Estimated by a model fitted to DFT

4H-SiC, K interstitial adjacent to I substituting for C / ML-estimated HSE06 / binding energy of the pair in charge state +3 -0.65 eV
monoclinic HfO2, Mo_Hf-Ta_Hf pair / ML-predicted HSE06 / binding energy (positive if they attract) (Mo_Hf(+1) + Ta_Hf(+1) → Mo_Hf–Ta_Hf(+2)) -0.16 eV